| formula | space group | system | functional | ionization potential [eV] |
|---|---|---|---|---|
| Ba2GeSb2 | P21/c | (11-3) surface, from the bulk band edges | ML-r2SCAN+rVV10 | 3.39 |
| Rb2In2Hf3Se8 | C2/m | (100) surface, from the bulk band edges | ML-DFT-HSE06 | 3.57 |